Machine-learning estimates, not calculations

When a titanium disilicide (001) (Cmcm)/orthorhombic SrCaSi(100) stack is calculated with ML-predicted r2SCAN+rVV10 (remark: this method failed a lab check: work of separation), the interfacial work of separation is 0.95 J/m2.

When Au(111) on AlN(11−20) (wurtzite structure) is calculated with ML-predicted r2SCAN+rVV10 (remark: this method failed its lab check), the interfacial work of separation is 1.34 J/m2.